According to ML-r2SCAN+rVV10 with HSE06 band edges, MoP(0001)/SrO(100) (remark: this method failed a lab check) has an n-type SBH of 0.9 eV.
According to ML-r2SCAN+rVV10 with HSE06 band edges, Ta(110)/Tl2PtCl6(110) (remark: this method failed a lab check) has an n-type SBH of 0.3 eV.
According to ML-r2SCAN+rVV10 with HSE06 band edges, In(001)/BaGeF6(11-20) (remark: this method failed a lab check) has an n-type SBH of 1.8 eV.
At the ML-r2SCAN+rVV10 with HSE06 band edges level, WN(10-10)/LiCl(100) (remark: this method failed a lab check) shows an n-type SBH of 5.0 eV.
According to ML-r2SCAN+rVV10 with HSE06 band edges, P63/mcm Sc5Si3(10-10) on Fm-3m PbS(100) (remark: this method failed a lab check) has an n-type SBH of 0.0 eV.
At the ML-r2SCAN+rVV10 with HSE06 band edges level, Pm-3m TiRu(100) on F-43m CdTe(110) (remark: this method failed a lab check) shows an n-type SBH of 0.2 eV.
According to ML-r2SCAN+rVV10 with HSE06 band edges, Fm-3m TiN(100) on P3121 BaZnO2(01-12) (remark: this method failed a lab check) has an n-type SBH of 0.6 eV.
At the ML-r2SCAN+rVV10 with HSE06 band edges level, Al(110)/Ba2PbO4(112) (remark: this method failed a lab check) shows an n-type SBH of -0.3 eV.